Neural-network predictions for possibly hypothetical materials (not simulated directly):

When a silicon dopant on a boron site (Si_B) in AlY6BO12 (Pnma) (at the allowed chemical potentials that minimize its formation energy) is calculated with ML-r2SCAN with HSE06 band edges (remark: further charges may be stable), the ΔHf (EF = E_VBM + Eg/2) is -0.3 eV. We ran ML-r2SCAN with HSE06 band edges on a vacancy on the oxygen sublattice (V_O) in SnCa3O (Pm-3m) (at the allowed chemical potentials that minimize its formation energy) (remark: further charges may be stable) and found that its ΔHf (EF = E_VBM + Eg/2) is 0.7 eV. We ran ML-r2SCAN with HSE06 band edges on a vacancy on the sulfur sublattice (V_S) in InCuS2 (I-42d) (at the allowed chemical potentials that minimize its formation energy) (remark: further charges may be stable) and found that its ΔHf (EF = E_VBM + Eg/2) is 1.1 eV. When a chromium dopant on a niobium site (Cr_Nb) in NbYO4 (C2/c) (at the allowed chemical potentials that minimize its formation energy) is calculated with ML-r2SCAN with HSE06 band edges (remark: further charges may be stable), the ΔHf (EF = E_VBM + Eg/2) is -0.1 eV. We ran ML-r2SCAN+rVV10 with HSE06 band edges on a hydrogen interstitial (H_i) in Ga3Ag3S4N2 (C2) (at the allowed chemical potentials that minimize its formation energy) (remark: further charges may be stable) and found that its ΔHf (EF = E_VBM + Eg/2) is 0.9 eV. When interstitial phosphorus (P_i) in NiCs2P2S6 (P2_1/c) (at the allowed chemical potentials that minimize its formation energy) is calculated with ML-r2SCAN with HSE06 band edges (remark: further charges may be stable), the ΔHf (EF = E_VBM + Eg/2) is 2.5 eV. We ran an ML model of the study of a defect (r2SCAN, against HSE06's band edges) on a hydrogen interstitial (H_i) in CdTe (F-43m) (remark: further charges may be stable) and found that its defect formation energy (DFE) with EF at the center of the band gap, under defect-favoring growth conditions is 1.9 eV. We ran ML-r2SCAN with HSE06 band edges on a nitrogen dopant on a sulfur site (N_S) in CuLa3SiS7 (P6_3) (at the allowed chemical potentials that minimize its formation energy) (remark: further charges may be stable) and found that its ΔHf (EF = E_VBM + Eg/2) is 2.1 eV. When a strontium dopant on a potassium site (Sr_K) in NbTa3K4O12 (R3) (at the allowed chemical potentials that minimize its formation energy) is calculated with ML-r2SCAN with HSE06 band edges (remark: further charges may be stable), the ΔHf (EF = E_VBM + Eg/2) is -1.4 eV. When sulfur on the antimony site (S_Sb) in arsenopyrite-type RuSbS (at the allowed chemical potentials that minimize its formation energy) is calculated with ML-r2SCAN+rVV10 with HSE06 band edges (remark: further charges may be stable), the ΔHf (EF = E_VBM + Eg/2) is 0.9 eV. We ran an ML model of the study of a defect (r2SCAN+rVV10, against HSE06's band edges) on a strontium interstitial (Sr_i) in SnZrO3 (R-3) (remark: further charges may be stable) and found that its defect formation energy (DFE) with EF at the center of the band gap, under defect-favoring growth conditions is 2.4 eV. When interstitial antimony (Sb_i) in GeSb2S4 (R3m) (at the allowed chemical potentials that minimize its formation energy) is calculated with ML-r2SCAN+rVV10 with HSE06 band edges (remark: further charges may be stable), the ΔHf (EF = E_VBM + Eg/2) is 1.2 eV. When a germanium dopant on an indium site (Ge_In) in InIrZrMg (F-43m) (at the allowed chemical potentials that minimize its formation energy) is calculated with ML-r2SCAN with HSE06 band edges (remark: further charges may be stable), the ΔHf (EF = E_VBM + Eg/2) is 0.9 eV. When Sn on Pb's site in Ag2PbSrS4 (Pmn21) (in the growth that favours it most) is calculated with ML-r2SCAN with HSE06 band edges (remark: further charges may be stable), the ΔHf (EF = E_VBM + Eg/2) is 0.0 eV. When a nitrogen dopant on a tellurium site (N_Te) in Bi2Te2Se (R-3m) (at the allowed chemical potentials that minimize its formation energy) is calculated with ML-r2SCAN+rVV10 with HSE06 band edges (remark: further charges may be stable), the ΔHf (EF = E_VBM + Eg/2) is 3.1 eV. We ran ML-r2SCAN+rVV10 with HSE06 band edges on a vacancy on the sulfur sublattice (V_S) in argyrodite Cu8SiS6 (at the allowed chemical potentials that minimize its formation energy) (remark: further charges may be stable) and found that its ΔHf (EF = E_VBM + Eg/2) is 1.5 eV. When a chlorine dopant on an oxygen site (Cl_O) in Ag2PO3F (C2/c) (at the allowed chemical potentials that minimize its formation energy) is calculated with ML-r2SCAN with HSE06 band edges (remark: further charges may be stable), the ΔHf (EF = E_VBM + Eg/2) is 2.1 eV. When a bromine dopant on a selenium site (Br_Se) in InAgSe2 (I-42d) (at the allowed chemical potentials that minimize its formation energy) is calculated with ML-r2SCAN+rVV10 with HSE06 band edges (remark: further charges may be stable), the ΔHf (EF = E_VBM + Eg/2) is 0.5 eV. We ran ML-r2SCAN with HSE06 band edges on interstitial Eu in Eu2Si2O7 (C2/m) (in the growth that favours it most) (remark: further charges may be stable) and found that its ΔHf (EF = E_VBM + Eg/2) is 1.8 eV. We ran an ML model of the study of a defect (r2SCAN+rVV10, against HSE06's band edges) on interstitial H in Rb3ScZn3Br3Cl9 (P1) (remark: further charges may be stable) and found that its defect formation energy (DFE) with EF at the center of the band gap, under defect-favoring growth conditions is 1.7 eV. When a vacancy on the silicon sublattice (V_Si) in WZnSiN4 (Pna2_1) (at the allowed chemical potentials that minimize its formation energy) is calculated with ML-r2SCAN with HSE06 band edges (remark: further charges may be stable), the ΔHf (EF = E_VBM + Eg/2) is 6.7 eV. We ran an ML model of the study of a defect (r2SCAN+rVV10, against HSE06's band edges) on an oxygen dopant on an antimony site (O_Sb) in Sb2Te3 (R-3m) (remark: further charges may be stable) and found that its defect formation energy (DFE) with EF at the center of the band gap, under defect-favoring growth conditions is 0.9 eV. When a hydrogen interstitial (H_i) in SnCaCs2Br6 (P2_1/c) is calculated with an ML model of the study of a defect (r2SCAN+rVV10, against HSE06's band edges) (remark: further charges may be stable), the defect formation energy (DFE) with EF at the center of the band gap, under defect-favoring growth conditions is 1.8 eV. We ran ML-r2SCAN+rVV10 with HSE06 band edges on a bromine dopant on a sulfur site (Br_S) in DyRbS2 (R-3m) (at the allowed chemical potentials that minimize its formation energy) (remark: further charges may be stable) and found that its ΔHf (EF = E_VBM + Eg/2) is -0.3 eV.